Estimates from a network trained on simulations for materials that may not exist

compound	theory	remark	result
CaZr0.5Sn0.5O3–NaNb0.5Sb0.5O3 heterointerface on a (001) SrHf0.5Sn0.5O3 substrate	an ML model of a dielectric-dependent hybrid + spin-orbit coupling	this method failed a lab check	Ec(NaNb0.5Sb0.5O3) - Ec(CaZr0.5Sn0.5O3) -2.16 eV
KTa0.25Sb0.75O3/PbHf0.25Ti0.75O3 on Ba0.5Pb0.5TiO3(001)	an ML model of a dielectric-dependent hybrid + spin-orbit coupling	this method failed a lab check	Ec(PbHf0.25Ti0.75O3) - Ec(KTa0.25Sb0.75O3) 0.94 eV
β-Al0.5Ga1.5O3–β-Al1.25In0.5Ga0.25O3 heterointerface on a (001) β-Ga2O3 substrate	an ML model of a dielectric-dependent hybrid + spin-orbit coupling	this method failed a lab check	Ec(β-Al1.25In0.5Ga0.25O3) - Ec(β-Al0.5Ga1.5O3) 0.07 eV
NaTa0.25Nb0.75O3–K0.5Ag0.5NbO3 heterointerface on a (001) LaAl0.25Sc0.75O3 substrate	an ML model of a dielectric-dependent hybrid + spin-orbit coupling	this method failed a lab check	Ec(K0.5Ag0.5NbO3) - Ec(NaTa0.25Nb0.75O3) -0.28 eV
PbTiO3/K0.5Na0.5NbO3 on AgNbO3(001)	an ML model of a dielectric-dependent hybrid + spin-orbit coupling	this method failed a lab check	Ec(K0.5Na0.5NbO3) - Ec(PbTiO3) -0.45 eV
KTaO3–LaScO3 heterointerface on a (001) PbZr0.5Hf0.5O3 substrate	an ML model of a dielectric-dependent hybrid + spin-orbit coupling	this method failed a lab check	Ec(LaScO3) - Ec(KTaO3) 2.39 eV
BiAl0.25Lu0.75O3–Sr0.5Pb0.5Hf0.75Ti0.25O3 heterointerface on a (001) SrSnO3 substrate	an ML model of a dielectric-dependent hybrid + spin-orbit coupling	this method failed a lab check	Ec(Sr0.5Pb0.5Hf0.75Ti0.25O3) - Ec(BiAl0.25Lu0.75O3) -0.06 eV
NaSbO3–LaGaO3 heterointerface on a (001) NdGaO3 substrate	an ML model of a dielectric-dependent hybrid + spin-orbit coupling	this method failed a lab check	Ec(LaGaO3) - Ec(NaSbO3) 3.01 eV
SrSnO3/Ba0.5Ca0.5Sn0.75Ti0.25O3 on SrSnO3(001)	an ML model of a dielectric-dependent hybrid + spin-orbit coupling	this method failed a lab check	Ec(Ba0.5Ca0.5Sn0.75Ti0.25O3) - Ec(SrSnO3) 0.73 eV
SrZrO3–K0.5Ag0.5TaO3 heterointerface on a (001) LaScO3 substrate	an ML model of a dielectric-dependent hybrid + spin-orbit coupling	this method failed a lab check	Ec(K0.5Ag0.5TaO3) - Ec(SrZrO3) -1.72 eV
LaSc0.5Y0.5O3–Ba0.5Sr0.5Hf0.25Ti0.75O3 heterointerface on a (001) SrTiO3 substrate	an ML model of a dielectric-dependent hybrid + spin-orbit coupling	this method failed a lab check	Ec(Ba0.5Sr0.5Hf0.25Ti0.75O3) - Ec(LaSc0.5Y0.5O3) -3.06 eV
SrHfO3/LaSc0.5In0.5O3 on PbHfO3(001)	an ML model of a dielectric-dependent hybrid + spin-orbit coupling	this method failed a lab check	Ec(LaSc0.5In0.5O3) - Ec(SrHfO3) 0.42 eV
KTa0.25Sb0.75O3–K0.5Na0.5TaO3 heterointerface on a (001) KTa0.75Sb0.25O3 substrate	an ML model of a dielectric-dependent hybrid + spin-orbit coupling	this method failed a lab check	Ec(K0.5Na0.5TaO3) - Ec(KTa0.25Sb0.75O3) 1.17 eV
β-Al0.25Ga1.75O3/β-Al0.75In0.5Ga0.75O3 on β-Al1.25Ga0.75O3(010)	an ML model of a dielectric-dependent hybrid + spin-orbit coupling	this method failed a lab check	Ec(β-Al0.75In0.5Ga0.75O3) - Ec(β-Al0.25Ga1.75O3) -0.42 eV
β-Al0.5In0.25Ga1.25O3–β-Al1.25Ga0.75O3 heterointerface on a (−201) β-AlGaO3 substrate	an ML model of a dielectric-dependent hybrid + spin-orbit coupling	this method failed a lab check	Ec(β-Al1.25Ga0.75O3) - Ec(β-Al0.5In0.25Ga1.25O3) 0.86 eV
β-AlGaO3–β-Al1.5In0.25Ga0.25O3 heterointerface on a (010) β-Al1.25In0.25Ga0.5O3 substrate	an ML model of a dielectric-dependent hybrid + spin-orbit coupling	this method failed a lab check	Ec(β-Al1.5In0.25Ga0.25O3) - Ec(β-AlGaO3) -0.16 eV
SrZr0.75Sn0.25O3–LaAlO3 heterointerface on a (001) CaZr0.5Ge0.5O3 substrate	an ML model of a dielectric-dependent hybrid + spin-orbit coupling	this method failed a lab check	Ec(LaAlO3) - Ec(SrZr0.75Sn0.25O3) -0.35 eV
SrSnO3/YScO3 on Ba0.5Pb0.5Hf0.75Sn0.25O3(001)	an ML model of a dielectric-dependent hybrid + spin-orbit coupling	this method failed a lab check	Ec(YScO3) - Ec(SrSnO3) 2.86 eV
LaGa0.75Lu0.25O3–K0.5Ag0.5NbO3 heterointerface on a (001) BiAl0.75Sc0.25O3 substrate	an ML model of a dielectric-dependent hybrid + spin-orbit coupling	this method failed a lab check	Ec(K0.5Ag0.5NbO3) - Ec(LaGa0.75Lu0.25O3) -3.37 eV
CaZr0.75Ti0.25O3–LaAl0.75In0.25O3 heterointerface on a (001) KTaO3 substrate	an ML model of a dielectric-dependent hybrid + spin-orbit coupling	this method failed a lab check	Ec(LaAl0.75In0.25O3) - Ec(CaZr0.75Ti0.25O3) 1.41 eV
SrZr0.5Hf0.5O3–K0.5Na0.5SbO3 heterointerface on a (001) BaZr0.75Sn0.25O3 substrate	an ML model of a dielectric-dependent hybrid + spin-orbit coupling	this method failed a lab check	Ec(K0.5Na0.5SbO3) - Ec(SrZr0.5Hf0.5O3) -4.04 eV
β-Al0.75Ga1.25O3/β-Al1.5Ga0.5O3 on β-Al0.75In0.5Ga0.75O3(001)	an ML model of a dielectric-dependent hybrid + spin-orbit coupling	this method failed a lab check	Ec(β-Al1.5Ga0.5O3) - Ec(β-Al0.75Ga1.25O3) 0.61 eV
NaTa0.25Sb0.75O3–Ca0.5Pb0.5Hf0.75Ti0.25O3 heterointerface on a (001) BiSc0.5In0.5O3 substrate	an ML model of a dielectric-dependent hybrid + spin-orbit coupling	this method failed a lab check	Ec(Ca0.5Pb0.5Hf0.75Ti0.25O3) - Ec(NaTa0.25Sb0.75O3) 1.35 eV
β-AlIn0.5Ga0.5O3/β-Al0.5In0.5GaO3 on β-Al0.5In0.5GaO3(001)	an ML model of a dielectric-dependent hybrid + spin-orbit coupling	this method failed a lab check	Ec(β-Al0.5In0.5GaO3) - Ec(β-AlIn0.5Ga0.5O3) -0.14 eV